Machine-learning estimates, not calculations

Task: estimate the surrogate HSE06 result for a complex of interstitial K and interstitial Fe in wurtzite ZnO.
Answer: association energy (neutral defects, positive = bound) 0.08 eV

Task: estimate the ML-predicted HSE06 result for a complex of interstitial Cu and Ti incorporated on the Al sublattice in θ-Al2O3 [C2/m].
Answer: association energy (Ti_Al× + Cu_i• -> (Ti_Al–Cu_i)•, positive = bound) 0.36 eV

Q: What does surrogate HSE06 give for a complex of interstitial F and S incorporated on the O sublattice in monoclinic ZrO2?
A: The association energy (S_O•••• + F_i′ -> (S_O–F_i)•••, positive = bound) is 2.21 eV.

Task: estimate the ML-estimated HSE06 result for a complex of interstitial Li and Ta incorporated on the Hf sublattice in baddeleyite-type HfO2.
Answer: association energy (Fermi energy at mid-gap, positive = bound) -0.13 eV